Calculated results with some random noise added

crystal & symmetry & system & theory & remark & result \\
\hline
monoclinic zirconium dioxide & - & scandium substitutional on zirconium & approximate HSE06 hybrid DFT & the host may rearrange around Sc_Zr(+1) & transition level above valence band (+1/0) 0.73 eV \\
monoclinic hafnia & - & aluminum substitutional on hafnium neighboring a niobium substitutional on hafnium & approximate HSE06 hybrid DFT & - & transition level above valence band (0/-1) 3.67 eV \\
4H-SiC & P63mc & B on C's site next to Mg on Si's site & approximate HSE06 hybrid DFT & B_C–Mg_Si(+3) can rearrange into a lower defect; B_C–Mg_Si can rearrange into a lower defect & transition level above valence band (+3/-1) 0.86 eV \\
alpha-aluminum oxide & R-3c & calcium substitutional on aluminum neighboring a calcium substitutional on aluminum & approximate HSE06 hybrid DFT & the host may rearrange around Ca_Al–Ca_Al(+2); the host may rearrange around Ca_Al–Ca_Al(+1) & transition level above valence band (+2/+1) 0.51 eV \\